crystal  symmetry  theory  mean atomic volume [A^3/atom]
Sr$_{2}$OBr$_{2}$  Ibam  ML-DFT (r2SCAN)  28